# Output of a DFT surrogate for possibly hypothetical materials

Q: What does ML-r²SCAN give for Th<sub>8</sub>Zr<sub>3</sub>Ti<sub>9</sub>Ge<sub>4</sub>Rh<sub>16</sub> in P3m1?
A: The longitudinal sound velocity is 4.6 km/s.

Task: estimate the ML-r²SCAN result for La<sub>2</sub>ZrNb<sub>4</sub>Fe<sub>9</sub>Pt<sub>9</sub> in P-4m2.
Answer: longitudinal sound velocity 4.4 km/s

Q: What does ML-r²SCAN give for Y<sub>2</sub>NiGa in P4/mmm?
A: The longitudinal sound velocity is 4.6 km/s.

Task: estimate the ML-r²SCAN result for Cr<sub>2</sub>Zn<sub>16</sub>Al in R3m.
Answer: longitudinal sound velocity 4.7 km/s

Task: estimate the ML-r²SCAN result for La<sub>5</sub>SnAl<sub>4</sub> in P4/mmm.
Answer: longitudinal sound velocity 4.0 km/s

Task: estimate the ML-r²SCAN result for CaRh<sub>2</sub>P in Cmcm.
Answer: longitudinal sound velocity 5.5 km/s

Task: estimate the ML-r²SCAN result for SrNi<sub>2</sub>GeSi in P4/m.
Answer: longitudinal sound velocity 5.0 km/s

Task: estimate the ML-r²SCAN result for CaPdIrO<sub>6</sub> in P-31c.
Answer: longitudinal sound velocity 5.3 km/s

Task: estimate the ML-r2SCAN+U result for Ca<sub>5</sub>Zr<sub>3</sub>Ni<sub>3</sub>O<sub>17</sub> in P-1.
Answer: longitudinal sound velocity 7.8 km/s

Task: estimate the ML-r2SCAN+rVV10 result for Sr<sub>2</sub>Rh<sub>2</sub>Ge in R-3m.
Answer: longitudinal sound velocity 3.3 km/s

Q: What does ML-r2SCAN+rVV10 give for CaIn<sub>3</sub>Bi<sub>2</sub> in C2/c?
A: The longitudinal sound velocity is 2.7 km/s.

Q: What does ML-r²SCAN give for BaLaPt<sub>8</sub>H<sub>2</sub> in P6/mmm?
A: The longitudinal sound velocity is 4.0 km/s.

Q: What does ML-r2SCAN+rVV10 give for BaMg<sub>2</sub>LaRh<sub>4</sub> in P2/m?
A: The longitudinal sound velocity is 3.9 km/s.

Q: What does ML-r²SCAN give for La<sub>2</sub>Au<sub>3</sub> in Cmcm?
A: The longitudinal sound velocity is 2.9 km/s.

Task: estimate the ML-r2SCAN+U result for InNiOF<sub>3</sub> in Pbam.
Answer: longitudinal sound velocity 5.6 km/s

Task: estimate the ML-r²SCAN result for Zr<sub>4</sub>SbTi in P4/mcc.
Answer: longitudinal sound velocity 5.0 km/s

Task: estimate the ML-r²SCAN result for TiSbPoO6 in P312.
Answer: longitudinal sound velocity 6.0 km/s

Task: estimate the ML-r2SCAN+rVV10 result for Ga28H18N6O10Zn2 in P-1.
Answer: longitudinal sound velocity 4.1 km/s

Task: estimate the ML-r²SCAN result for Er<sub>2</sub>WMg in P4/mmm.
Answer: longitudinal sound velocity 3.4 km/s

Q: What does ML-r²SCAN give for Li4Ca6Zn15Ni10 in C2/m?
A: The longitudinal sound velocity is 4.6 km/s.

Q: What does ML-r²SCAN give for Sr2Ru2AlSi in R-3?
A: The longitudinal sound velocity is 3.9 km/s.

Task: estimate the ML-r²SCAN result for La<sub>3</sub>Mg<sub>3</sub>PdCuAg in P-6.
Answer: longitudinal sound velocity 3.7 km/s

Q: What does ML-r²SCAN give for MgY<sub>2</sub>Pt<sub>3</sub> in P4/mmm?
A: The longitudinal sound velocity is 3.8 km/s.

Task: estimate the ML-r²SCAN result for Ga<sub>2</sub>AsN in P-4m2.
Answer: longitudinal sound velocity 5.9 km/s

Q: What does ML-r²SCAN give for Y<sub>2</sub>Mg<sub>3</sub>Zr<sub>2</sub>In<sub>2</sub>Au<sub>3</sub> in P2/m?
A: The longitudinal sound velocity is 4.1 km/s.

Q: What does ML-r²SCAN give for BaPdAl<sub>4</sub> in Cmcm?
A: The longitudinal sound velocity is 5.0 km/s.

Task: estimate the ML-r2SCAN+rVV10 result for C<sub>12</sub>H<sub>22</sub>Br<sub>6</sub>S<sub>10</sub> in P-1.
Answer: longitudinal sound velocity 2.9 km/s

Q: What does ML-r²SCAN give for Sc<sub>2</sub>Ir<sub>2</sub>O<sub>7</sub> in Fd-3m?
A: The longitudinal sound velocity is 6.7 km/s.

Q: What does ML-r²SCAN give for Rh2ZrAs in Fm-3m?
A: The longitudinal sound velocity is 4.4 km/s.

Task: estimate the ML-r2SCAN+U result for Ga<sub>2</sub>Mo<sub>4</sub>O<sub>9</sub> in P-3c1.
Answer: longitudinal sound velocity 6.9 km/s

Task: estimate the ML-r²SCAN result for Y<sub>3</sub>Pd<sub>4</sub>Al<sub>2</sub> in C2/m.
Answer: longitudinal sound velocity 4.5 km/s

Q: What does ML-r²SCAN give for Mn<sub>3</sub>V<sub>3</sub>Ge<sub>2</sub>P<sub>5</sub> in P-62m?
A: The longitudinal sound velocity is 6.3 km/s.